Task: estimate the ML-r2SCAN+rVV10 with HSE06 band edges result for Ti(0001) on ZrO2(001) (tetragonal zirconia structure).
Answer: electron barrier 0.9 eV

Q: What does ML-r2SCAN+rVV10 with HSE06 band edges give for Na(110) on ScN(001) (rock salt structure)?
A: The electron barrier is -0.4 eV.

Task: estimate the ML-r2SCAN+rVV10 with HSE06 band edges result for InTaO₄(1̄11) (wolframite type) covered by Pd(111).
Answer: electron barrier 2.5 eV

Q: What does ML-r2SCAN+rVV10 with HSE06 band edges give for PbO(001) (litharge type) covered by Au(001)?
A: The electron barrier is 1.0 eV.

Q: What does ML-r2SCAN+rVV10 with HSE06 band edges give for Sr-terminated SrHfO₃(010) (orthorhombic perovskite type) covered by La(001)?
A: The electron barrier is 1.0 eV.

Task: estimate the ML-r2SCAN+rVV10 with HSE06 band edges result for LaInO₃(100) (orthorhombic perovskite type) covered by Sn(100).
Answer: electron barrier 1.2 eV

Task: estimate the ML-r2SCAN+rVV10 with HSE06 band edges result for Na(110) on SiO2(101) (α-cristobalite structure).
Answer: electron barrier 2.0 eV

Q: What does ML-r2SCAN+rVV10 with HSE06 band edges give for CeO₂(110) (fluorite type) covered by Pt(001)?
A: The electron barrier is 1.1 eV.

Task: estimate the ML-r2SCAN+rVV10 with HSE06 band edges result for Ba(110) on SnO2(100) (rutile structure).
Answer: electron barrier -0.7 eV

Q: What does ML-r2SCAN+rVV10 with HSE06 band edges give for Ru(0001) on BeAl2O4(101) (olivine structure)?
A: The electron barrier is 4.7 eV.

Task: estimate the ML-r2SCAN+rVV10 with HSE06 band edges result for Sr-terminated SrSnO₃(010) (orthorhombic perovskite type) covered by Ru(0001).
Answer: electron barrier 0.4 eV

Q: What does ML-r2SCAN+rVV10 with HSE06 band edges give for NaF(001) (rock salt type) covered by W(110)?
A: The electron barrier is 3.4 eV.

Task: estimate the ML-r2SCAN+rVV10 with HSE06 band edges result for LaAlO₃(101̄0) (rhombohedral perovskite type) covered by CuPd(110).
Answer: electron barrier 2.3 eV

Q: What does ML-r2SCAN+rVV10 with HSE06 band edges give for Al-terminated LiAlO₂(101) (γ-LiAlO2 type) covered by Zn(0001)?
A: The electron barrier is 2.7 eV.

Task: estimate the ML-r2SCAN+rVV10 with HSE06 band edges result for Pt(001) on GeO2(100) (rutile structure).
Answer: electron barrier 0.1 eV

Q: What does ML-r2SCAN+rVV10 with HSE06 band edges give for Sn(100) on LiF(110) (rock salt structure)?
A: The electron barrier is 6.1 eV.

Task: estimate the ML-r2SCAN+rVV10 with HSE06 band edges result for Y₂O₃(110) (bixbyite type) covered by Pt(001).
Answer: electron barrier 3.0 eV

Q: What does ML-r2SCAN+rVV10 with HSE06 band edges give for CaZrO₃(001) (orthorhombic perovskite type) covered by CoAl(110)?
A: The electron barrier is 1.8 eV.

Task: estimate the ML-r2SCAN+rVV10 with HSE06 band edges result for V(110) on Ta2O5(111) (B-type pentoxide structure).
Answer: electron barrier 0.6 eV

Task: estimate the ML-r2SCAN+rVV10 with HSE06 band edges result for BaO-terminated BaTiO₃(001) (cubic perovskite type) covered by NiAl(110).
Answer: electron barrier 0.5 eV

Q: What does ML-r2SCAN+rVV10 with HSE06 band edges give for ZrO₂(110) (polar orthorhombic hafnia structure) covered by CuAu(101)?
A: The electron barrier is 2.5 eV.

Task: estimate the ML-r2SCAN+rVV10 with HSE06 band edges result for CaWO₄(001) (scheelite type) covered by Ag(111).
Answer: electron barrier 1.1 eV

Q: What does ML-r2SCAN+rVV10 with HSE06 band edges give for Bi₂O₃(010) (bismite type) covered by Pb(001)?
A: The electron barrier is 1.1 eV.

Q: What does ML-r2SCAN+rVV10 with HSE06 band edges give for MgTiO₃(0001) (ilmenite type) covered by Na(110)?
A: The electron barrier is 0.6 eV.

Q: What does ML-r2SCAN+rVV10 with HSE06 band edges give for Ir(111) on NaF(001) (rock salt structure)?
A: The electron barrier is 5.0 eV.

Q: What does ML-r2SCAN+rVV10 with HSE06 band edges give for LiF(001) (rock salt type) covered by Ca(111)?
A: The electron barrier is 4.2 eV.

Task: estimate the ML-r2SCAN+rVV10 with HSE06 band edges result for YAlO₃(001) (orthorhombic perovskite type) covered by In(101).
Answer: electron barrier 3.2 eV

Task: estimate the ML-r2SCAN+rVV10 with HSE06 band edges result for YF₃(010) (β-YF3 type) covered by Nb(110).
Answer: electron barrier 3.3 eV

Q: What does ML-r2SCAN+rVV10 with HSE06 band edges give for Si-terminated La₂SiO₅(010) (X1 oxyorthosilicate type) covered by TiN(001)?
A: The electron barrier is 1.2 eV.

Q: What does ML-r2SCAN+rVV10 with HSE06 band edges give for Li(110) on HfSiO4(100) (zircon structure)?
A: The electron barrier is 1.6 eV.

Q: What does ML-r2SCAN+rVV10 with HSE06 band edges give for Co(0001) on KBr(001) (rock salt structure)?
A: The electron barrier is 2.3 eV.

Q: What does ML-r2SCAN+rVV10 with HSE06 band edges give for In(101) on SiC(10−10) (4H structure)?
A: The electron barrier is 1.6 eV.